Surrogate-model predictions:

When Ba10In4Ag4Pt6Au9 in P3m1 is calculated with ML-r2SCAN meta-GGA, the E_form is -0.69 eV atom⁻¹. We ran ML-r²SCAN+rVV10 with HSE06 band edges on a film of PrAlO3 (01-12) on MoO3 (100) (remark: 4f levels left out) and found that its valence-band offset (PrAlO3 minus MoO3) is 2.03 eV. We ran ML-r²SCAN+rVV10 on the neutral phosphorus vacancy in WP2Se7 in C2 (phosphorus-rich environment) and found that its E_f is 1.61 eV. When the GeS monolayer/Pt3Sn (111) interface is calculated with ML-r²SCAN+rVV10 with HSE06 band edges (remark: this method failed a lab check), the Schottky barrier to the conduction band is 1.18 eV. We ran ML-r²SCAN+rVV10 on Rh10Ta2Be4MgSn8Te4 in Cmmm and found that its G-modulus is 42.8 GPa. We ran ML-r2SCAN meta-GGA on LaSi2N3Cl2 in R32 and found that its r2SCAN high-frequency relative permittivity is 3.91. We ran ML-r2SCAN meta-GGA on BaCuAmS3 in Cmcm and found that its electron-phonon resistivity at 300 K is 92 μΩ cm. When GaAs (110) contacted by NbCr2 is calculated with ML-r²SCAN with HSE06 band edges (remark: this method failed a lab check), the Schottky barrier to the conduction band is 0.50 eV. When the (110) surface of CaMgFe4 in F-43m is calculated with ML-r2SCAN meta-GGA, the WF is 3.33 eV. We ran ML-r²SCAN+rVV10 on NaNbOCl4(201) surface in C2 and found that its E_vac − E_VBM is 8.08 eV. We ran ML-r²SCAN+rVV10 on amorphous Si18Te56S26 (remark: a learned potential made the glass) and found that its ΔE_form is -0.19 eV atom⁻¹. We ran ML-r²SCAN with HSE06 band edges on antimony-site tantalum in MgSb2O6 in P4_2/mnm (remark: further charges may be stable) and found that its (+1/0) CTL above the VBM is 0.51 eV. When YGaN2(100) surface in Pbca (from the bulk band edges) is calculated with ML-HSE06 hybrid DFT, the E_vac − E_VBM is 4.60 eV. When a-Ta–Si–O (25.1 at.% Ta, 4.1 at.% Si and 70.8 at.% O) is calculated with ML-r2SCAN meta-GGA (remark: a learned potential made the glass), the static relative permittivity is 15.6. We ran ML-r2SCAN meta-GGA on Ir4PdPtPb4O17 in P4/mmm and found that its estimated band-gap energy is 0.00 eV. When In0.5625Al0.4375As0.375Sb0.625/Cd0.9375Mg0.0625S0.75Te0.25 on GaSb(001) is calculated with ML-HSE06 with spin–orbit coupling (remark: this method failed a lab check), the conduction-band offset (Cd0.9375Mg0.0625S0.75Te0.25 minus In0.5625Al0.4375As0.375Sb0.625) is -0.45 eV. When Zr5NiSb9 in P4/n is calculated with ML-r2SCAN meta-GGA, the estimated band-gap energy is 0.00 eV. When a-HfO2 with a largely disordered Re3Ca overlayer is calculated with ML-r2SCAN meta-GGA (remark: a learned potential made the glass), the work of adhesion W_ad for rigid separation is 3.91 J m-2. When Rb2Ag4S3 in C2/m is calculated with ML-r2SCAN meta-GGA, the G-modulus is 13.8 GPa. When paired Ra-on-Zr and Zr-on-Ra antisites in Ra2ZrO4 in Pbca (charge: 0) is calculated with ML-r2SCAN meta-GGA, the antisite pair formation energy (nearby sites) is 4.29 eV. We ran ML-HSE06 hybrid DFT on MnAlGeO5 in Pnnm and found that its ε_inf is 3.31. When 4H-SiC (0001) contacted by Fe2P is calculated with ML-r2SCAN meta-GGA, the interfacial energy is 2.60 J m-2. We ran ML-DD-RSH-CAM on magnesium-site manganese in Mg4P6N12Se in I-43m (remark: further charges may be stable) and found that its (0/-1) CTL above the VBM is 6.08 eV. When InZrN2 in R-3m is calculated with ML-r2SCAN meta-GGA, the bulk modulus B is 169 GPa. We ran ML-r2SCAN meta-GGA on BaNi4In6(110) surface in I-42m and found that its WF is 3.05 eV. We ran ML-r²SCAN+rVV10 on RhAgGe metallic glass (atomic ratio Rh:Ag:Ge = 50:35:15) (remark: a learned potential made the glass) and found that its ΔE_form is 0.01 eV atom⁻¹. When paired As-on-Fe and Fe-on-As antisites in FeAsS4 in P-1 (charge: 0) is calculated with ML-r²SCAN+U, the antisite pair formation energy (nearby sites) is 1.83 eV. We ran ML-r2SCAN meta-GGA on Br in the Ru matrix (T = 600 K) and found that its free energy of solute segregation to grain boundaries is -1.58 eV. We ran ML-r2SCAN meta-GGA on Ca5Al2B3Sb5O25 in C2/c and found that its E_form is -2.51 eV atom⁻¹. We ran ML-HSE06 with spin–orbit coupling on the interface of GaSb with In0.625Al0.25Ga0.125Sb (substrate: InP(001)) (remark: this method failed a lab check) and found that its valence-band offset (GaSb minus In0.625Al0.25Ga0.125Sb) is -0.08 eV. When Sn3Ta4O12F2 in R-3m is calculated with an ML model of an optimally tuned hybrid with spin-orbit coupling, the estimated band-gap energy is 3.38 eV. We ran ML-HSE06 hybrid DFT on an aluminum-on-germanium antisite defect in RaAl2GeN4 in I-42m (remark: further charges may be stable) and found that its (+1/0) CTL above the VBM is 0.19 eV.